ML-r²SCAN and r²SCAN+rVV10 predicts that ordered SnSe0.5S1.5 (space group Cm) has a vibrational part of the static dielectric constant of 6.

ML-r²SCAN+rVV10 predicts that Zr(NRb3)F4 (space group P-1) has a speed of sound (longitudinal) of 3.9 km s⁻¹.

ML-r2SCAN predicts that V4Ru5Ga intermetallic (space group R-3c) has a predicted Eg (with SOC) of 0.0 eV.

ML-r2SCAN gives CrPd3Pt12 intermetallic (space group P4/mmm) an intensity reflection coefficient at 633 nm of 76 %.

ML-r²SCAN+rVV10 gives amorphous In38Pb27Sn21Ga14 oxide (remark: a learned potential made the glass) an average number of nearest neighbors per cation of 5.2.

ML-r2SCAN predicts that HfSn intermetallic (space group P2_13) has a solar absorptance αs (opaque) of 47 %.

ML-r2SCAN gives amorphous Zr-Ni-Hf (32 at.% Ni and 6 at.% Hf, balance Zr) (remark: a learned potential made the glass) a mean bond length ⟨d⟩ of 3.00 Å.

ML-r2SCAN gives Ba2Mg12Al5 intermetallic (space group R-3m) a bulk modulus B of 41 GPa.

ML-r2SCAN gives TaNb3Sn2C2 (space group P3m1) an elastic modulus c13 of 141 GPa.

ML-r²SCAN+rVV10 gives Ni6P2S (space group P-62m) an unscreened Drude plasma energy of 3.7 eV.

ML-r2SCAN gives CaIr2Zn3 intermetallic (space group Cmcm) a DOS at the Fermi level of 0.44 per eV per atom.

ML-r2SCAN predicts that CaP5 (calcium phosphide) (space group Pnma) has a ρλ of 44 ×10⁻¹⁶ Ω m².

ML-r2SCAN gives NdNiIO6 (space group P312) an electron eff. mass (ab plane) of 0.7 m_e.

ML-r2SCAN predicts that a Co4GeO8(71-1) slab (space group C2/m) has an ESS − EV (filled surface states) of 0.44 eV.

ML-r2SCAN predicts that MgSbAu4Al2 (space group P-43m) has a ρλ of 14 ×10⁻¹⁶ Ω m².

ML-r²SCAN+rVV10 gives a film of hexagonal TaSi2(0001) on cubic CuBr(110) a shortest interatomic distance across the interface of 2.3 Å.